All values below are estimates from a machine-learned model of what the named method would give, not calculations or measurements. Some random noise has been added.

For WSi₂(101) coated with Ga(010), with an amount of Cl equivalent to 0.88 ML at the boundary (remark: not checked against measurements), the relaxed separation work expected from ML-estimated r²SCAN is 0.25 J m-2.
For the manganese–nitrogen complex (Mn_Ge–Nᵢ) in zinc-blende SiGe (F-43m, an ordered alloy), ML-estimated HSE06 gives the pairing energy for neutral defects (positive means attraction) as 1.97 eV.
System: BaSO₄(100) coated with Au(111), with 12.1 atoms of B per square nanometre at the boundary (remark: not checked against measurements); functional: ML-estimated r²SCAN; relaxed interfacial work of separation: 0.58 J m-2.
Within the ML-estimated HSE06 approximation, the complex binding energy (neutral pair from neutral constituents, positive if bound) for a defect pair of an Al interstitial and substitutional Cr (Alᵢ–Cr_Si) in silicon takes the value about 3.40 eV.
System: the La_Ge–As_Ge center in Ge; functional: ML-estimated HSE06; binding energy of the complex for neutral defects (positive if bound): about 1.64 eV.
Here the work of adhesion (energy per area to part the interface into relaxed surfaces, leaving the impurity where the energy is lower) for NiAl(110)/ZrSi(111) with Zr at 10.0 atoms per nm² between film and substrate (remark: this method has passed no lab check, and failed one on pairs that react) is given by ML-estimated r2SCAN+rVV10 as 3.1 J m-2.
The entry for a monovacancy with two C substituted in its first shell in diamond cubic silicon after capturing the Fe interstitial records the ML-estimated HSE06 incremental binding energy (separate cluster and interstitial minus the combined complex, all neutral) as about 3.1 eV.
Method: ML-estimated r²SCAN; property: relaxed work of adhesion; structure: the Rh(111)/MoN(10-11) boundary decorated with 6.2 atoms of C per square nanometre (remark: not checked against measurements); value: 2.6 J m-2.
For the complex formed by a selenium substitutional on phosphorus and a silicon substitutional on phosphorus (Se(P)–Si(P)) in zinc blende gallium phosphide (F-43m), the E_b (positive means attraction) for neutral pair from neutral constituents expected from ML-estimated HSE06 is 1.7 eV.
With the ML-estimated r²SCAN functional, the work of separation (relaxed separated slabs minus the joined interface, per unit area, with the impurity on its preferred side) for Fe(110) in contact with MoB(112) across an interface containing C at 0.45 monolayer coverage (remark: not checked against measurements) works out to about 3.7 J m-2.
Result for Mo(110) on LiF(001) with 12.7 atoms of Al per square nanometre trapped beneath the film (remark: this method failed a lab check: a work of adhesion's change between two substrates), ML-estimated r2SCAN+rVV10 level, relaxed interfacial work of separation: about 0.5 J m-2.
